{"formula": "a-SiO2/a-HfO2 (oxide layer: 50% Eu + 50% La)", "xc": "ML-r2SCAN", "remark": "a learned potential made the glass; this method failed a lab check; the HfO2 is largely crystalline", "threshold shift [V]": -0.547}
{"formula": "Tb3GaSi", "sg": "Cmmm", "case": "neutral vacancy on the Ga sublattice, Ga-rich", "xc": "ML-r2SCAN", "formation energy [eV]": 2.41}